a-Hf0.6In0.3B0.1O1.494N0.204 by ML-r²SCAN (remark: a learned potential made the glass) => zero-frequency dielectric constant 18.4
interface between a-Al0.8Si0.2O0.64N0.64 and tungsten disulfide monolayer by ML-r²SCAN with hybrid band edges (remark: a learned potential made the glass; this method failed a lab check) => conduction band discontinuity (Al0.8Si0.2O0.64N0.64 relative to WS2) 1.53 eV